Output of a DFT surrogate for possibly hypothetical materials (not calculations):

We ran ML-r2SCAN+rVV10 on the monolayer PtSe₂/NbC(100) interface and found that its ideal work of separation (unrelaxed) is 1.00 J m-2.
We ran ML-r2SCAN+rVV10 on the monolayer antimonene/Bi(011̄2) interface and found that its ideal work of separation (unrelaxed) is 0.34 J m-2.